## CuNi in contact with a-HfO2, with 7 interfacial O atoms per nm²
ML-r²SCAN results
remark: a learned potential made the glass
unrelaxed work of separation: 2.68 J/m2